Surrogate-model predictions (not first-principles results)

ML-HSE06 + spin-orbit coupling run on Hg0.3125Cd0.6875S/Al0.4375Ga0.5625As0.0625Sb0.9375 on InAs(001) (remark: this method failed a lab check) finished: barrier height for electrons going from Hg0.3125Cd0.6875S to Al0.4375Ga0.5625As0.0625Sb0.9375 = 1.24 eV
ML-HSE06 + spin-orbit coupling run on interface of In0.1875Al0.6875Ga0.125N with AlGaN (Al fraction 0.375), pseudomorphic on AlN(0001) (remark: this method failed a lab check) finished: barrier height for electrons going from In0.1875Al0.6875Ga0.125N to Al0.375Ga0.625N = 0.32 eV